Surrogate-model predictions for materials that may not exist (not simulated directly).

the crystalline Zr3ScC4/a-ZrO2 interface was studied in ML-DFT-r2SCAN (remark: a learned potential made the glass; this method failed a lab check), where its effective work function equals 3.63 eV.

the ReZr/a-ZrO2 interface was studied in ML-DFT-r2SCAN (remark: a learned potential made the glass; this method failed a lab check), where its effective work function equals 3.71 eV.

Within ML-DFT-r2SCAN, Pd3Tc on amorphous HfSiO4 (remark: a learned potential made the glass; this method failed a lab check) is found to have an effective work function of 4.84 eV.

the crystalline Ag3Nb/a-HfO2 interface was studied in ML-DFT-r2SCAN (remark: a learned potential made the glass; this method failed a lab check), where its effective work function equals 3.98 eV.

Within ML-DFT-r2SCAN, AuCu on amorphous ZrO2 with 7 O/nm² between them (remark: a learned potential made the glass; this method failed a lab check) is found to have an effective work function of 5.85 eV.

the Zr/a-ZrO2 interface, with 4.5 O/nm² at the interface was studied in ML-DFT-r2SCAN (remark: a learned potential made the glass; this method failed a lab check), where its effective work function equals 3.54 eV.

Within ML-DFT-r2SCAN, the GaMn/a-Al2O3 interface, with 4.5 O/nm² at the interface (remark: a learned potential made the glass; this method failed a lab check) is found to have an effective work function of 4.89 eV.

Within ML-DFT-r2SCAN, the NbIr/a-Al2O3 interface (remark: a learned potential made the glass; this method failed a lab check) is found to have an effective work function of 4.12 eV.

the crystalline Nb3Hf/a-Al2O3 interface was studied in ML-DFT-r2SCAN (remark: a learned potential made the glass; this method failed a lab check), where its effective work function equals 3.80 eV.

Within ML-DFT-r2SCAN, the CoCu/a-ZrO2 interface (remark: a learned potential made the glass; this method failed a lab check) is found to have an effective work function of 4.16 eV.

the Nb3Mg/a-ZrO2 interface was studied in ML-DFT-r2SCAN (remark: a learned potential made the glass; this method failed a lab check), where its effective work function equals 3.61 eV.

Within ML-DFT-r2SCAN, the MnRu/a-Al2O3 interface (remark: a learned potential made the glass; this method failed a lab check) is found to have an effective work function of 4.43 eV.

Within ML-DFT-r2SCAN, the largely disordered ReTl/a-ZrO2 interface (remark: a learned potential made the glass; this method failed a lab check) is found to have an effective work function of 4.04 eV.

Within ML-DFT-r2SCAN, the Y3Cd/a-Al2O3 interface (remark: a learned potential made the glass; this method failed a lab check) is found to have an effective work function of 3.42 eV.

the HfV/a-HfSiO4 interface was studied in ML-DFT-r2SCAN (remark: a learned potential made the glass; this method failed a lab check), where its effective work function equals 3.94 eV.

Within ML-DFT-r2SCAN, Hf3Be on amorphous Al2O3 (remark: a learned potential made the glass; this method failed a lab check) is found to have an effective work function of 3.66 eV.